Estimated by a model fitted to DFT

crystal	method	remark	interfacial work of separation [J/m^2]
TiAl(101)/Sr2Nb5O9(001)	estimated r2SCAN+rVV10	-	1.84
Co2MnSi(110)/Ru(10-11)	estimated r2SCAN+rVV10	-	4.86
LaGa2(10-12)/NdSF(001)	estimated r2SCAN+rVV10	this method failed a lab check: work of separation	1.3
I4/mcm Hf2Ge(112) on Im-3m Ta(110)	estimated r2SCAN+rVV10	-	3.93
AuSn(10-10)/Mo(100)	estimated r2SCAN+rVV10	-	3.22
NiSi(111)/CaCl2(010)	estimated r2SCAN+rVV10	this method failed a lab check: work of separation	0.71
Cmc21 Si2N2O(100) on Fdd2 PdF4(100)	estimated r2SCAN+rVV10	-	3.31
PtCoO2(0001)/Rb2P3(111)	estimated r2SCAN+rVV10	this method failed a lab check: work of separation	2.78
Re(0001) on Sn-ended Ti2SnC(0001) (211 MAX structure)	estimated r2SCAN+rVV10	this method has passed no lab check, and failed one on pairs that react	3.36
DyH2(111)/PdGe(111)	estimated r2SCAN+rVV10	-	2.15
LaRu2(111)/HfB12(111)	estimated r2SCAN+rVV10	-	4.97
ScAlN2(010) [wurtzite (10-10)]/Bi2TeO5(100)	estimated r2SCAN+rVV10	-	1.2